# Predictions of a model fitted to DFT for real and hypothetical materials (not calculations)

At the ML-r2SCAN level, melt-quenched amorphous Hf$_{0.74}$La$_{0.26}$O$_{1.36}$N$_{0.34}$ (remark: a learned potential made the glass) shows a low-frequency dielectric constant of 22.6.

At the ML-DD-RSH-CAM level, Ho on Th's site in Rb4ThMo4O16 in C2/c (remark: further charges may be stable; 4f levels left out) shows a donor level (+/0) above E$_v$ of 2.29 eV.

According to ML-r²SCAN+rVV10, double-layer NiTe (remark: this method failed a lab check) has a work of adhesion of 0.607 J/m².

At the ML-r²SCAN with HSE06 band edges level, the Ge(100)–Nb$_3$Pb interface (remark: this method failed a lab check) shows an n-type SBH of 0.53 eV.

At the ML-r2SCAN level, Zr$_6$Sb$_5$C$_{10}$O$_2$(0001) surface in P$\bar{3}$m1, no. 164 shows a work function Φ of 4.59 eV.

According to an ML model of a learned potential, melt-quenched amorphous 87SiO$_2$·13MgO has a ρ$_{mass}$ of 2.25 g/cm3.

According to ML-r²SCAN on a learned potential's paths, interstitial As (As_i) diffusion in monoclinic HgTi(AsO4)2 in C2/m (ion charge: 2, path: the easiest) has an activation barrier for hopping of 1.24 eV.

At the ML-r²SCAN+rVV10 level, the (4 0 -1) surface of Pa2PdSe6 in C2/m shows a work function Φ of 5.50 eV.